Output of a DFT surrogate (not calculations).

crystal; space group; theory; remark; top zone-centre optical mode [cm^-1]
ordered Hf0.5Zr0.5Cl4; Cc, #9; ML-r2SCAN+rVV10; without LO-TO splitting; 380